BaCaHgSn [#129] by ML-r2SCAN -> shear modulus μ 20 GPa
GeOSe [C2] by ML-r2SCAN+rVV10 -> shear modulus μ 14 GPa
Zr8Al3GaCo8 [#12] by ML-r2SCAN -> shear modulus μ 57 GPa
Y2MnIr3 [#194] by ML-r2SCAN -> shear modulus μ 67 GPa
NaLiReBr6 [#163] by ML-r2SCAN+rVV10 -> shear modulus μ 10 GPa
Ni5O8 [#186] by ML-r2SCAN+U -> shear modulus μ 74 GPa
Li4BaP2 [#166] by ML-r2SCAN+rVV10 -> shear modulus μ 34 GPa
In32O47Se [#5] by ML-r2SCAN -> shear modulus μ 60 GPa
NbPt4 [#74] by ML-r2SCAN -> shear modulus μ 97 GPa
Sr9LaGa5O20 [#79] by ML-r2SCAN+U -> shear modulus μ 54 GPa
ScPtGe [#63] by ML-r2SCAN -> shear modulus μ 63 GPa
LaY7Al40Pt8 [#123] by ML-r2SCAN -> shear modulus μ 66 GPa
C14H10CoN8O2 [C2/m] by ML-r2SCAN+rVV10 -> shear modulus μ 7 GPa
La2GeSi3 [Imm2] by ML-r2SCAN -> shear modulus μ 28 GPa
ZrTi2Lu [#194] by ML-r2SCAN -> shear modulus μ 41 GPa
Lu6Co6Ga16Si [#160] by ML-r2SCAN -> shear modulus μ 69 GPa